# Estimates from a network trained on simulations for real and hypothetical materials

GeO<sub>1.11</sub>N<sub>0.6</sub> glass by an ML model of a learned potential => density (d) 3.8 g cm⁻³
Si<sub>0.66</sub>Ta<sub>0.34</sub>O<sub>1.22</sub>N<sub>0.63</sub> glass by an ML model of a learned potential => density (d) 4.5 g cm⁻³
Se<sub>62</sub>Sb<sub>17</sub>Ga<sub>12</sub>Si<sub>9</sub> glass by an ML model of a learned potential => density (d) 4.5 g cm⁻³
Sc<sub>2</sub>O<sub>3</sub>-doped SiO<sub>2</sub> glass (9.3 mol% Sc<sub>2</sub>O<sub>3</sub>) by an ML model of a learned potential => density (d) 2.4 g cm⁻³
Te<sub>43</sub>S<sub>32</sub>Ga<sub>17</sub>Si<sub>8</sub> glass by an ML model of a learned potential => density (d) 4.3 g cm⁻³
Se<sub>46</sub>As<sub>24</sub>Ga<sub>13</sub>S<sub>11</sub>Ge<sub>6</sub> glass by an ML model of a learned potential => density (d) 4.2 g cm⁻³
S<sub>74</sub>Sb<sub>15</sub>Ge<sub>11</sub> glass by an ML model of a learned potential => density (d) 3.0 g cm⁻³
Se<sub>48</sub>Ge<sub>29</sub>Sb<sub>23</sub> glass by an ML model of a learned potential => density (d) 5.0 g cm⁻³
SiO<sub>2</sub>-Y<sub>2</sub>O<sub>3</sub>-TiO<sub>2</sub> glass (molar ratio 74.2:12.4:13.5) by an ML model of a learned potential => density (d) 3.0 g cm⁻³
amorphous Ge26Si30Se39Te5 by an ML model of a learned potential => density (d) 3.9 g cm⁻³
Si<sub>0.56</sub>Sc<sub>0.44</sub>O<sub>1.1</sub>N<sub>0.45</sub> glass by an ML model of a learned potential => density (d) 3.1 g cm⁻³
Ge<sub>44</sub>Se<sub>37</sub>As<sub>19</sub> glass by an ML model of a learned potential => density (d) 4.7 g cm⁻³
SiO<sub>2</sub>-SrO glass (molar ratio 66:34) by an ML model of a learned potential => density (d) 3.1 g cm⁻³
amorphous Ga64Ta36 oxide by an ML model of a learned potential => density (d) 5.4 g cm⁻³
amorphous Si56Mg44 oxynitride with 16% N by an ML model of a learned potential => density (d) 2.7 g cm⁻³
La<sub>2</sub>O<sub>3</sub>-doped SiO<sub>2</sub> glass (4.7 mol% La<sub>2</sub>O<sub>3</sub>) by an ML model of a learned potential => density (d) 2.5 g cm⁻³
Te<sub>67</sub>Ge<sub>17</sub>As<sub>12</sub>Sb<sub>4</sub> glass by an ML model of a learned potential => density (d) 5.4 g cm⁻³
Al<sub>0.66</sub>Si<sub>0.34</sub>O<sub>1.21</sub>N<sub>0.3</sub> glass by an ML model of a learned potential => density (d) 2.8 g cm⁻³
La<sub>0.56</sub>Si<sub>0.44</sub>O<sub>1.43</sub>N<sub>0.19</sub> glass by an ML model of a learned potential => density (d) 4.9 g cm⁻³
amorphous Ge30Al18S28Se24 by an ML model of a learned potential => density (d) 3.6 g cm⁻³
amorphous Al60Y20Ta12As8 oxide by an ML model of a learned potential => density (d) 4.3 g cm⁻³
Si<sub>0.59</sub>Al<sub>0.41</sub>O<sub>1.13</sub>N<sub>0.44</sub> glass by an ML model of a learned potential => density (d) 2.7 g cm⁻³
S<sub>79</sub>Si<sub>15</sub>P<sub>6</sub> glass by an ML model of a learned potential => density (d) 1.9 g cm⁻³
Si<sub>0.51</sub>Al<sub>0.49</sub>O<sub>0.88</sub>N<sub>0.59</sub> glass by an ML model of a learned potential => density (d) 2.8 g cm⁻³
Se<sub>47</sub>As<sub>42</sub>Ga<sub>7</sub>Si<sub>4</sub> glass by an ML model of a learned potential => density (d) 4.3 g cm⁻³
Se<sub>46</sub>Ge<sub>34</sub>Te<sub>12</sub>Sb<sub>8</sub> glass by an ML model of a learned potential => density (d) 4.8 g cm⁻³
amorphous Si13Ga17Te56S14 by an ML model of a learned potential => density (d) 4.5 g cm⁻³
amorphous Ge48As5S38Te9 by an ML model of a learned potential => density (d) 4.0 g cm⁻³
Sb<sub>51</sub>Se<sub>32</sub>S<sub>17</sub> glass by an ML model of a learned potential => density (d) 5.1 g cm⁻³
amorphous Si46Mg40La14 oxide by an ML model of a learned potential => density (d) 3.3 g cm⁻³
S<sub>30</sub>Se<sub>26</sub>Ta<sub>25</sub>Sb<sub>19</sub> glass by an ML model of a learned potential => density (d) 5.3 g cm⁻³
Si<sub>0.61</sub>Y<sub>0.32</sub>Al<sub>0.07</sub>O<sub>1.38</sub>N<sub>0.28</sub> glass by an ML model of a learned potential => density (d) 3.5 g cm⁻³